Estimates from a network trained on simulations for real and hypothetical materials (not calculations)

## amorphous Zr0.77Ga0.23O1.28N0.4
ML-r²SCAN with HSE06's shift results
remark: a learned potential made the glass; this method failed a lab check
estimated optical band gap Eg from the Tauc plot: 3.59 eV

## amorphous SiO2-B2O3-Lu2O3-TiO2 (12.5 mol% B2O3, 10.7 mol% TiO2 and 6.5 mol% Lu2O3, balance SiO2)
ML-r²SCAN with HSE06's shift results
remark: a learned potential made the glass; this method failed a lab check
estimated optical band gap Eg from the Tauc plot: 4.77 eV

## amorphous In2O3-ZnO-Ga2O3-WO3 (31.1 mol% In2O3, 17.8 mol% WO3 and 17 mol% Ga2O3, balance ZnO)
ML-r²SCAN with HSE06's shift results
remark: a learned potential made the glass; this method failed a lab check
estimated optical band gap Eg from the Tauc plot: 3.10 eV

## amorphous Hf0.57Mg0.43O1.26N0.21
ML-r²SCAN with HSE06's shift results
remark: a learned potential made the glass; this method failed a lab check
estimated optical band gap Eg from the Tauc plot: 4.34 eV

## amorphous SiO2-K2O-B2O3 (15.9 mol% K2O and 11.5 mol% B2O3, balance SiO2)
ML-r²SCAN with HSE06's shift results
remark: a learned potential made the glass; this method failed a lab check
estimated optical band gap Eg from the Tauc plot: 6.58 eV

## amorphous Te77Bi14Nb9 oxide
ML-r²SCAN with HSE06's shift results
remark: a learned potential made the glass; this method failed a lab check
estimated optical band gap Eg from the Tauc plot: 3.57 eV

## amorphous PbO-La2O3-HfO2-TiO2 (14.3 mol% HfO2, 9.9 mol% La2O3 and 7.7 mol% TiO2, balance PbO)
ML-r²SCAN with HSE06's shift results
remark: a learned potential made the glass; this method failed a lab check
estimated optical band gap Eg from the Tauc plot: 2.83 eV

## amorphous SnO2-Ga2O3-ZnO (25 mol% Ga2O3 and 12.5 mol% ZnO, balance SnO2)
ML-r²SCAN with HSE06's shift results
remark: a learned potential made the glass; this method failed a lab check
estimated optical band gap Eg from the Tauc plot: 2.47 eV

## amorphous Se73Ge18Si9
ML-r²SCAN with HSE06's shift results
remark: a learned potential made the glass; this method failed a lab check
estimated optical band gap Eg from the Tauc plot: 1.75 eV

## amorphous Ge80Y20 oxide
ML-r²SCAN with HSE06's shift results
remark: a learned potential made the glass; this method failed a lab check
estimated optical band gap Eg from the Tauc plot: 4.60 eV

## amorphous Hf42Mo32Y17B9 oxynitride with 50% N
ML-r²SCAN with HSE06's shift results
remark: a learned potential made the glass; this method failed a lab check
estimated optical band gap Eg from the Tauc plot: 3.04 eV

## amorphous Se61Te22Ge17
ML-r²SCAN with HSE06's shift results
remark: a learned potential made the glass; this method failed a lab check
estimated optical band gap Eg from the Tauc plot: 1.24 eV

## amorphous ZrO2-WO3-Y2O3 (24.6 mol% WO3 and 11.7 mol% Y2O3, balance ZrO2)
ML-r²SCAN with HSE06's shift results
remark: a learned potential made the glass; this method failed a lab check
estimated optical band gap Eg from the Tauc plot: 4.29 eV

## amorphous B2O3-doped Ta2O5 (20 mol% B2O3)
ML-r²SCAN with HSE06's shift results
remark: a learned potential made the glass; this method failed a lab check
estimated optical band gap Eg from the Tauc plot: 4.74 eV

## amorphous Bi0.78Y0.22O1.5
ML-r²SCAN with HSE06's shift results
remark: a learned potential made the glass; this method failed a lab check
estimated optical band gap Eg from the Tauc plot: 3.06 eV

## amorphous Sn40Se33Ge27
ML-r²SCAN with HSE06's shift results
remark: a learned potential made the glass; this method failed a lab check
estimated optical band gap Eg from the Tauc plot: 0.28 eV